Estimated by a model fitted to DFT

L12 VIr₃(100) on an orthorhombic K₂PtS₂(011) substrate was studied in ML-predicted r2SCAN+rVV10 (remark: this method failed a lab check: work of separation), where its ideal work of separation equals 1.33 J m⁻².
Within ML-predicted r2SCAN+rVV10, Cmcm BaPd(010) on I-42d CuInTe2(001) (remark: this method failed a lab check: work of separation) is found to have an ideal work of separation of 1.83 J m⁻².
Within ML-predicted r2SCAN+rVV10, R-3m KPrS2(0001) on P63/mmc WSe2(0001) is found to have an ideal work of separation of 0.25 J m⁻².
Within ML-predicted r2SCAN+rVV10, tetragonal Nb₅Te₄(100) on a trigonal barium antimonate (101̄2) substrate (remark: this method failed a lab check: work of separation) is found to have an ideal work of separation of 0.96 J m⁻².
Within ML-predicted r2SCAN+rVV10, cubic SrTl(110) on a matlockite-type lead fluorobromide (001) substrate (remark: this method failed a lab check: work of separation) is found to have an ideal work of separation of 0.75 J m⁻².
Within ML-predicted r2SCAN+rVV10, R-3m Bi2Se3(0001) on P63/mmc MoS2(0001) is found to have an ideal work of separation of 0.24 J m⁻².
Within ML-predicted r2SCAN+rVV10, P63/mmc Ti2AlC(0001) on Pnma SrCO3(001) (remark: this method failed a lab check: work of separation) is found to have an ideal work of separation of 1.03 J m⁻².
Pm-3m TmTl(100) on Cmcm SrSn(010) was studied in ML-predicted r2SCAN+rVV10, where its ideal work of separation equals 1.3 J m⁻².
Within ML-predicted r2SCAN+rVV10, palladium(111) on a Co2Si-structured dinickel silicide (101) substrate (remark: this method has passed no lab check, and failed one on pairs that react) is found to have an ideal work of separation of 4.24 J m⁻².
Within ML-predicted r2SCAN+rVV10, strontium(111) on a rutile-structured magnesium fluoride (101) substrate (remark: this method failed a lab check: a work of adhesion's change between two substrates) is found to have an ideal work of separation of 0.52 J m⁻².
Within ML-predicted r2SCAN+rVV10, hexagonal BaAg₅(0001) on a rhombohedral aluminum fluoride (101̄1) substrate (remark: this method failed a lab check: work of separation) is found to have an ideal work of separation of 0.67 J m⁻².
trigonal CaMg₂Bi₂(0001) on a cubic zinc selenide (111)A substrate was studied in ML-predicted r2SCAN+rVV10, where its ideal work of separation equals 0.83 J m⁻².
Within ML-predicted r2SCAN+rVV10, trigonal calcium magnesium nitride (101̄1) on a rock-salt terbium nitride (100) substrate is found to have an ideal work of separation of 1.47 J m⁻².
Al3Sc(111) on B-ended MgB2(10−14) (aluminium diboride structure) was studied in ML-predicted r2SCAN+rVV10 (remark: this method has passed no lab check, and failed one on pairs that react), where its ideal work of separation equals 1.94 J m⁻².
nickel(111) on a silicon carbide (110) (zinc blende type) substrate was studied in ML-predicted r2SCAN+rVV10 (remark: this method failed its lab check), where its ideal work of separation equals 3.72 J m⁻².
rhombohedral NaInS₂(101̄1) on a trigonal hafnium diselenide (0001) substrate was studied in ML-predicted r2SCAN+rVV10, where its ideal work of separation equals 0.24 J m⁻².